compound; space group; functional; estimated bandgap energy [eV]
LaTaCuSi; Pmn21; ML-HSE06 hybrid DFT; 0.00